Estimates, from a fitted model

# ML-estimated band gap [eV]
NdV5O14: 2.3
germanium(II) oxide: 2.0
In1.81Ag0.19Se2.85: 1.3
K2AgSiSe4: 2.3
CuCdTe2Br2: 1.5
Ca4Dy2O9: 3.3
InSb0.04P0.96: 1.3
CuAl0.09In0.91Te2: 1.1
GaAl2Cl9: 6.1
HgSnZr2Na2Se8: 1.6
SnSe0.8S1.2: 1.7
CuSbPbSe0.68S2.32: 1.1
Ta0.9Nb0.1S4: 1.2
Sc4N2O3: 3.1
Fe3BiO6: 2.0
Zn0.91Cu0.09O: 3.0